Estimated by a model fitted to DFT

surrogate r²SCAN+rVV10 run on Co₂AlSi₂(112̄0) [P3̄m1]/HfB₂(0001) [P6/mmm] interface finished: ideal work of separation = 4.68 J m-2